Approximate values from a learned model for possibly hypothetical materials.

We ran ML-r²SCAN on a (211) slab of Ga₇Li₂H₄O₁₆ (space group I4̄3d) and found that its γ_surf is 0.81 J m-2.
When Ga₅Bi₃O₁₂ (space group Ia3̄d) is calculated with ML-r²SCAN, the total (electronic + ionic) dielectric constant is 48.2.
We ran ML-r²SCAN on (SiO₂)₀.₆₃(Al₂O₃)₀.₂₁₂(Ta₂O₅)₀.₁₅₈ glass (remark: a learned potential made the glass) and found that its predicted energy gap including band tails is 3.78 eV.
We ran ML-r2SCAN with HSE06 band edges on Al on Hf's site in Ba2HfTiO6 (space group P4mm) (in the growth that favours it most) (remark: further charges may be stable) and found that its formation energy ΔE_f with the Fermi level at the center of the bandgap is 0.64 eV.
We ran ML-r²SCAN on Al₃Mg₆La₂ (space group P6̄2m) and found that its bulk modulus is 45.0 GPa.
We ran ML-r²SCAN on BeRbCsF₄ (space group P2₁/m) and found that its effective mass of electrons is 0.52 m0.
When a neutral vacant selenium site (VSe) in Li₂GeSe₃ (space group Cmc2₁) (Se-rich) is calculated with ML-r2SCAN+rVV10, the ΔE_f is 1.49 eV.
We ran ML-HSE on Se on Br's site in CaBr2·6H2O (space group P321) (remark: further charges may be stable) and found that its acceptor ionization energy (-/0) is 2.20 eV.
We ran ML-r2SCAN+rVV10 on BaCaIn2Cl6 (space group R3) and found that its G is 5.2 GPa.
When amorphous SiO₂/HfO₂ with a mixed-oxide dipole layer (75% W, 25% Sc) is calculated with ML-r²SCAN (remark: a learned potential made the glass; this method failed a lab check; the HfO2 is largely crystalline), the gate threshold voltage shift is -0.156 V.
When (SrO)₀.₄₅₇(HfO₂)₀.₄₅₇(Lu₂O₃)₀.₀₈₇ glass is calculated with ML-r2SCAN+rVV10 (remark: a learned potential made the glass), the density is 7.15 g/cm^3.
When a (110) slab of RaSe (space group Pm3̄m) (from the bulk band edges) is calculated with ML-HSE, the valence band maximum below the vacuum level is 4.37 eV.